Surrogate-model predictions

ML-predicted HSE06 gives substitutional Mo on the Hf site paired with substitutional Na on the Hf site at nearest-neighbour distance in monoclinic HfO2 (remark: shallow levels aren't counted) a ε(-2/-3) − E_V of 4.03 eV.